This document contains no calculations or measurements, only machine-learned estimates of what each named method would give. Some random noise has been added.

Note on boron on the Ge sublattice located at the Ge (001)/a-Tm0.9Zn0.1O1.45 boundary (remark: an idealized interface; a learned potential made the glass): segregation energy (energy change on moving the dopant from inside the semiconductor to its most stable interface site) with ML-DFT (r2SCAN) is about -3.29 eV.
Checked the ML-hybrid DFT (HSE06) binding energy (positive if they attract) (between neutral defects) for Co on Ge's site next to Pt on Ge's site in diamond-cubic Ge (Fd-3m) and got 0.68 eV.
Density functional theory with ML-DFT (r2SCAN) puts the relaxed separation work (lower of the values for leaving the impurity on the film or on the substrate) for NiGe (210) covered first with 0.26 ML of boron and then with Ni (111) (remark: not checked against measurements) at 2.7 J/m².
When the complex formed by a substitutional vanadium impurity at the La site and a substitutional As impurity at the La site in rhombohedral LaAlO3 (No. 167) is treated with ML-hybrid DFT (HSE06), the binding energy (positive if they attract) (between neutral defects) is about 1.5 eV.
Note that the ML-DFT (r2SCAN) work of adhesion (energy per area to part the interface into relaxed surfaces, leaving the impurity where the energy is lower) for V (110) on Hf-terminated SrHfO3 (101) with titanium impurities at 9.0e14 cm⁻² trapped beneath the film (remark: not checked against measurements) is 1.9 J/m².
